Machine-learning estimates, not calculations

formula; method; remark; work of separation [J/m²]
PdHg (110) [P4/mmm] with a TaC (100) [Fm-3m] overlayer; estimated r²SCAN+rVV10; -; 1.69
TaTe4 (100) [P4/mcc] with a Ta2Te3 (20-1) [C2/m] overlayer; estimated r²SCAN+rVV10; -; 0.27
WC (10-11) [P-6m2] with a ZrB2 (10-11) [P6/mmm] overlayer; estimated r²SCAN+rVV10; -; 3.86
TbN (100) [Fm-3m] with a FePt (001) [P4/mmm] overlayer; estimated r²SCAN+rVV10; this method failed a lab check: work of separation; 2.68
LaRh (010) [Cmcm] with an Au (111) [Fm-3m] overlayer; estimated r²SCAN+rVV10; -; 2.26
P42/mnm MoO2(001) on R-3m Pt3Te4(0001); estimated r²SCAN+rVV10; -; 0.94
NbP (101) [I4_1md] with a TiH2 (101) [I4/mmm] overlayer; estimated r²SCAN+rVV10; -; 2.54
P6222 TaGe2(10-10) on I-42m Cu2CdSiTe4(110); estimated r²SCAN+rVV10; this method failed a lab check: work of separation; 1.49
TiAl (001) [P4/mmm] with a MoSi2 (001) [I4/mmm] overlayer; estimated r²SCAN+rVV10; -; 4.85
SrMg (110) [Pm-3m] with a LiGa (110) [Fd-3m] overlayer; estimated r²SCAN+rVV10; -; 1.4
Ni3N (0001) [P6_322] with an YbHg (111) [Pm-3m] overlayer; estimated r²SCAN+rVV10; -; 2.88
HfO2 (001) [Pbca] with a BaHBr (001) [P4/nmm] overlayer; estimated r²SCAN+rVV10; -; 0.76
AlGaN2 (100) [Pmc2_1] [wurtzite (11-20)] with a ThTe (110) [Pm-3m] overlayer; estimated r²SCAN+rVV10; this method failed a lab check: work of separation; 1.8
Imm2 SrSi6N8(110) on Fm-3m CaF2(110); estimated r²SCAN+rVV10; -; 1.01
P21212 Pd7Se4(110) on Pmmn Cu3Sn(001); estimated r²SCAN+rVV10; -; 2.1
Ta (110) [Im-3m] with a ZrN (100) [Fm-3m] overlayer; estimated r²SCAN+rVV10; -; 3.4
Ir3Ge7 (110) [Im-3m] with a CoSn2 (101) [I4/mcm] overlayer; estimated r²SCAN+rVV10; -; 1.89
CoSn (0001) [P6/mmm] with a W (110) [Im-3m] overlayer; estimated r²SCAN+rVV10; -; 5.15
NaBiO3 (0001) [R-3] with a Ba3P2O8 (0001) [R-3m] overlayer; estimated r²SCAN+rVV10; -; 1.04
ZrO2 (110) [Fm-3m] with a VTc (111) [Pm-3m] overlayer; estimated r²SCAN+rVV10; this method failed a lab check: work of separation; 2.7
ZrCoBi (100) [F-43m] with a Ni3Sn4 (001) [C2/m] overlayer; estimated r²SCAN+rVV10; this method failed a lab check: work of separation; 2.2
Fd-3m PrPt2(110) on R-3m B6O(01-12); estimated r²SCAN+rVV10; this method failed a lab check: work of separation; 3.06
HoTl (111) [Pm-3m] with a NdTe (100) [Fm-3m] overlayer; estimated r²SCAN+rVV10; -; 1.25
CaWO4 (101) [I4_1/a] with a NbN (10-10) [P-6m2] overlayer; estimated r²SCAN+rVV10; this method failed a lab check: work of separation; 0.68